Learned estimates of DFT results for known or invented materials (not first-principles results)

InSiSb2Pt (P31) was studied in ML-r2SCAN, where its resistivity ρ at 300 K equals 49 μΩ cm.
Rb9Na3Bi4 (P-6m2) was studied in ML-PBEsol + spin-orbit coupling, where its resistivity ρ at 300 K equals 87 μΩ cm.
Within ML-r2SCAN, Pm (Fm-3m, No. 225) is found to have a resistivity ρ at 300 K of 41 μΩ cm.
Within ML-PBEsol, EuRhTi3 (I4mm) is found to have a resistivity ρ at 300 K of 53 μΩ cm.
LiAg3Ca2 (Pn-3m, No. 224) was studied in ML-r2SCAN, where its resistivity ρ at 300 K equals 12 μΩ cm.
TaTi3Be3Si4 (Amm2) was studied in ML-PBEsol + spin-orbit coupling, where its resistivity ρ at 300 K equals 24 μΩ cm.
Within ML-PBEsol, Y5MgIn6 (Immm) is found to have a resistivity ρ at 300 K of 32 μΩ cm.
Ba3Tb2Th6Co9Au9 (P4/mmm, No. 123) was studied in ML-PBEsol + spin-orbit coupling, where its resistivity ρ at 300 K equals 45 μΩ cm.
Within ML-r2SCAN, Co7H (R-3m, No. 166) is found to have a resistivity ρ at 300 K of 8 μΩ cm.
Within ML-r2SCAN, YGa4Fe (P-31m, No. 162) is found to have a resistivity ρ at 300 K of 58 μΩ cm.
Within ML-PBEsol + spin-orbit coupling, SrSn (Cmcm, No. 63) is found to have a resistivity ρ at 300 K of 46 μΩ cm.
Zr6NbAl2Pt2Se2 (P-3, No. 147) was studied in ML-PBEsol, where its resistivity ρ at 300 K equals 102 μΩ cm.
Within ML-PBEsol, Cu3GaTe4 (R-3m, No. 166) is found to have a resistivity ρ at 300 K of 42 μΩ cm.
Within ML-PBEsol + spin-orbit coupling, Nb3CAs (P-3m1, No. 164) is found to have a resistivity ρ at 300 K of 30 μΩ cm.
Within ML-r2SCAN, Li3Pd2Ga (Pn-3m) is found to have a resistivity ρ at 300 K of 9 μΩ cm.
W4Zn3 (Fmmm, No. 69) was studied in ML-r2SCAN, where its resistivity ρ at 300 K equals 22 μΩ cm.
MgNiIr4Ga2 (P4/mmm) was studied in ML-r2SCAN, where its resistivity ρ at 300 K equals 9 μΩ cm.
Within ML-PBEsol, CaInGe (C2/m, No. 12) is found to have a resistivity ρ at 300 K of 47 μΩ cm.
Within ML-r2SCAN, Ti5Cu4C3 (R-3m) is found to have a resistivity ρ at 300 K of 39 μΩ cm.
In2Ti5C3 (R-3m, No. 166) was studied in ML-r2SCAN, where its resistivity ρ at 300 K equals 18 μΩ cm.
Within ML-r2SCAN, Ca2ZrN2 (P-3m1, No. 164) is found to have a resistivity ρ at 300 K of 14 μΩ cm.
Within ML-r2SCAN, Y4TiAs5 (I4/m, No. 87) is found to have a resistivity ρ at 300 K of 39 μΩ cm.
Within ML-r2SCAN, NbTe (Amm2, No. 38) is found to have a resistivity ρ at 300 K of 84 μΩ cm.
Within ML-PBEsol + spin-orbit coupling, GeSn (Cmcm, No. 63) is found to have a resistivity ρ at 300 K of 19 μΩ cm.